Surrogate-model predictions

1. theta-Al₂O₃, (Crᵢ–Zr_Al) defect complex: estimated HSE06 (remark: shallow levels aren't counted) trap level Et − Ev (+2/+3) 1.98 eV
2. ferroelectric orthorhombic HfO₂, (Nᵢ–In_Hf) defect complex: ML-predicted HSE06 (remark: shallow levels aren't counted) trap level Et − Ev (+2/+3) 0.69 eV
3. wurtzite AlN (P6₃mc, #186), (Cᵢ–Ga_N) defect complex: ML-HSE06 (remark: shallow levels aren't counted) trap level Et − Ev (-4/-2) 5.25 eV
4. wurtzite GaN (P6₃mc, #186), (Oᵢ–C_Ga) defect complex: ML-predicted HSE06 (remark: shallow levels aren't counted) trap level Et − Ev (+1/+2) 0.26 eV
5. monoclinic ZrO₂ (P2₁/c, #14), (S_O–Nb_Zr) defect complex: surrogate HSE06 (remark: shallow levels aren't counted) trap level Et − Ev (+3/+5) 1.28 eV
6. monoclinic Ga₂O₃, (Oᵢ–As_Ga) defect complex: ML-predicted HSE06 (remark: shallow levels aren't counted) trap level Et − Ev (-2/0) 3.82 eV
7. rhombohedral perovskite LaAlO₃, (Nᵢ–Re_Al) defect complex: surrogate HSE06 (remark: shallow levels aren't counted) trap level Et − Ev (+2/+3) 2.14 eV
8. wurtzite ZnO, (Znᵢ–Hᵢ) defect complex: estimated HSE06 (remark: shallow levels aren't counted) trap level Et − Ev (+1/+3) 2.21 eV